Estimates, from a fitted model

# ML-estimated κ_L [W m⁻¹ K⁻¹]; ML-estimated bulk modulus [gigapascals]; ML-estimated Debye θ [kelvin]; ML-estimated room-temperature thermal conductivity [W/(m K)]
TlBi5S8 (Pc), 0.73 36.7 184 0.62
La0.8722Ce0.0178Fe4Sb12.02, 1.49 91 311 1.84
AsCaLa, 2.71 49.7 256 3.34
Ca5Ga2Sb6, 1.20 43.9 243 1.38
Gd4Mg2Sb5, 2.03 54 226 1.51
Ca5Al2Hg6, 1.23 49.3 198 18.8
Pb0.72Sn0.28S (Pnma, no. 62), 0.66 38.9 195 0.57
CuGa0.13Al0.87Te2 (I-42d), 5.4 53 230 3.92